Learned estimates of DFT results

[ML-r²SCAN+rVV10] KNb5AgO16 (Immm, no. 71): Debye temperature = 508 K
[ML-r²SCAN+U] LaRhWO6 (C2/m, no. 12): Debye temperature = 372 K